Learned estimates of DFT results for known or invented materials (not calculations):

ML-r2SCAN+rVV10 with HSE06 band edges gives MgF$_{2}$ (100) contacted by Cu (110), coincidence cell 2 (remark: this method failed a lab check) an n-type Schottky barrier height of 2.41 eV.

ML-r2SCAN gives a-W$_{72}$N$_{28}$ (at.%) (remark: a learned potential made the glass) an energy of formation of 0.13 eV atom⁻¹.

ML-r2SCAN+rVV10 gives SrO (100) covered by ZnSe$_{2}$ (100) (remark: this method failed a lab check) an ideal work of separation (W$_{sep}$) of 0.44 J/m2.

ML-HSE06 predicts that substitutional Pm on the Zn site in ordered Mg$_{0.25}$Zn$_{0.75}$Se [No. 121] (remark: further charges may be stable; 4f levels left out) has an E(+/0) - E$_{VBM}$ of 2.68 eV.